A fitted model's guesses for real and hypothetical materials (not simulated directly):

- orthorhombic C18H19NO2 (Imm2, no. 44): ML-r2SCAN+rVV10 predicted electronic band gap 3.34 eV